Output of a DFT surrogate.

| compound | symmetry | method | plasma frequency [eV] |
|---|---|---|---|
| ordered Zr1.5Ti0.5Si | Cmmm | ML-r2SCAN | 2.63 |